Estimates for ideal, clean interfaces

{"compound": "LaRh₂(111) on top of RhF₃(011̄2)", "method": "ML-estimated r²SCAN+rVV10", "remark": "this method failed a lab check: work of separation", "work of separation per unit area [J/m2]": 3.29}
{"compound": "Ir(001) in contact with FeB-structured TiSi(001)", "method": "ML-estimated r²SCAN+rVV10", "remark": "this method has passed no lab check, and failed one on pairs that react", "interface separation energy [J/m2]": 4.86}
{"compound": "NaCl(110) on top of Sb₂S₃(100)", "method": "ML-estimated r²SCAN+rVV10", "work of separation per unit area [J/m2]": 0.28}
{"compound": "TbTe(100) on top of YH₂(111)", "method": "ML-estimated r²SCAN+rVV10", "work of separation per unit area [J/m2]": 0.96}
{"compound": "Pm-3m Ni3Ge(110) on Pnma Ni2Si(100)", "method": "ML-estimated r²SCAN+rVV10", "work of separation per unit area [J/m2]": 4.87}
{"compound": "HfRu(110) on top of Mo₂N(001)", "method": "ML-estimated r²SCAN+rVV10", "work of separation per unit area [J/m2]": 3.92}
{"compound": "Pt₃Sn(111) in contact with CuAl2-structured W₂B(101)", "method": "ML-estimated r²SCAN+rVV10", "remark": "this method has passed no lab check, and failed one on pairs that react", "interface separation energy [J/m2]": 4.18}
{"compound": "Ni₃Se₂(101̄1) on top of AlTi₄N₃(0001)", "method": "ML-estimated r²SCAN+rVV10", "work of separation per unit area [J/m2]": 3.67}
{"compound": "Rh(110) on top of TaP(001)", "method": "ML-estimated r²SCAN+rVV10", "work of separation per unit area [J/m2]": 5.43}
{"compound": "Tc(101̄1) on top of Pt(110)", "method": "ML-estimated r²SCAN+rVV10", "work of separation per unit area [J/m2]": 5.24}
{"compound": "P21/c TaON(100) on Pnma Sr2Ge(100)", "method": "ML-estimated r²SCAN+rVV10", "work of separation per unit area [J/m2]": 1.46}
{"compound": "Pm-3m Ti3AlN(100) on P63/mmc AlTi4N3(0001)", "method": "ML-estimated r²SCAN+rVV10", "work of separation per unit area [J/m2]": 3.79}